Calculated results with some random noise added

| compound | space group | system | method | remark | result |
|---|---|---|---|---|---|
| monoclinic HfO2 | - | aluminum-titanium pair (Al_Hf–Ti_Hf) | approximate HSE06 | - | binding energy (positive if they attract) (Al_Hf(0) + Ti_Hf(0) → Al_Hf–Ti_Hf(0)) 0.02 eV |
| HfZrO4 | Pc | interstitial H next to interstitial O, an ordered alloy | approximate HSE06 | - | binding energy (positive if they attract) (H_i(+1) + O_i(+1) → H_i–O_i(+2)) -0.1 eV |
| 2H-MoS2 | - | chlorine-tantalum pair (Cl_S–Ta_Mo) | approximate HSE06 | - | binding energy (positive if they attract) (Fermi level at mid-gap) 0.76 eV |
| InP | - | selenium-tin pair (Se_P–Sn_In) | approximate HSE06 | - | binding energy (positive if they attract) (Se_P(+1) + Sn_In(+1) + 2 e⁻ → Se_P–Sn_In(0)) -0.37 eV |
| 4H-SiC | No. 186 | oxygen-scandium pair (O_C–Sc_Si) | approximate HSE06 | - | binding energy (positive if they attract) (between neutral defects) 3.55 eV |
| CuAu-I ordered InGaAs2 | No. 115 | silicon-silicon pair (Si_Ga–Si_In), chemically ordered alloy | approximate HSE06 | Si_Ga–Si_In(+2) can rearrange into a lower defect | binding energy (positive if they attract) (Fermi level at the conduction band's bottom) -0.02 eV |
| diamond-cubic Ge | Fd-3m | Al on Ge's site next to Al on Ge's site | approximate HSE06 | - | binding energy (positive if they attract) (Al_Ge(-1) + Al_Ge(-1) → Al_Ge–Al_Ge(-2)) -0.48 eV |
| cubic diamond (C) | - | arsenic-oxygen pair (As_C–O_C) | approximate HSE06 | As_C–O_C(0) has rearranged away from the named sites | binding energy (positive if they attract) (As_C(+1) + O_C(-1) → As_C–O_C(0)) 3.69 eV |
| quartz (SiO2) | No. 154 | aluminum-gallium pair (Al_Si–Ga_Si) | approximate HSE06 | the host may rearrange around Al_Si–Ga_Si(+1) | binding energy (positive if they attract) (Fermi level at the valence band's top) 0.86 eV |
| Si | - | indium-chromium pair (In_Si–Cr_i) | approximate HSE06 | - | binding energy (positive if they attract) (Fermi level at mid-gap) 0.83 eV |
| cuprite (Cu2O) | - | nitrogen-nitrogen pair (N_O–N_O) | approximate HSE06 | - | binding energy (positive if they attract) (N_O(-1) + N_O(0) → N_O–N_O(-1)) 0.28 eV |
| AlAs | - | beryllium-oxygen pair (Be_Al–O_As) | approximate HSE06 | - | binding energy (positive if they attract) (Be_Al(-1) + O_As(+1) → Be_Al–O_As(0)) 1.15 eV |
| GaN | - | phosphorus-phosphorus pair (P_N–P_N) | approximate HSE06 | - | binding energy (positive if they attract) (P_N(0) + P_N(0) → P_N–P_N(0)) 0.12 eV |
| monoclinic Ga2O3 | - | lithium-titanium pair (Li_Ga–Ti_Ga) | approximate HSE06 | - | binding energy (positive if they attract) (between neutral defects) 3.05 eV |
| alpha-Al2O3 | - | chlorine-fluorine pair (Cl_O–F_O) | approximate HSE06 | - | binding energy (positive if they attract) (Cl_O(+1) + F_O(+1) → Cl_O–F_O(+2)) -0.21 eV |
| zinc-blende ZnS | No. 216 | vacancy-vacancy pair (V_Zn–V_Zn) | approximate HSE06 | v_Zn–v_Zn can rearrange into a lower defect | binding energy (positive if they attract) (v_Zn(-2) + v_Zn(0) → v_Zn–v_Zn(-2)) 0.48 eV |
| monoclinic ZrO2 | - | niobium-scandium pair (Nb_Zr–Sc_Zr) | approximate HSE06 | - | binding energy (positive if they attract) (between neutral defects) 3.35 eV |
| zinc-blende SiGe | No. 216 | carbon-hydrogen pair (C_Si–H_i), chemically ordered alloy | approximate HSE06 | C_Si–H_i can rearrange into a lower defect; C_Si(0) can rearrange into a lower defect | binding energy (positive if they attract) (between neutral defects) 1.55 eV |
| sinoite (Si2N2O) | - | carbon-vacancy pair (C_N–V_O) | approximate HSE06 | - | binding energy (positive if they attract) (Fermi level at mid-gap) 0.25 eV |
| anatase TiO2 | I41/amd | vacancy of O next to interstitial H | approximate HSE06 | the atom fills the vacancy | binding energy (positive if they attract) (between neutral defects) 0.65 eV |
| InGaZnO4 | P2/m | Sn on In's site next to a vacancy of O, an ordered alloy | approximate HSE06 | - | binding energy (positive if they attract) (Fermi level at the conduction band's bottom) -0.18 eV |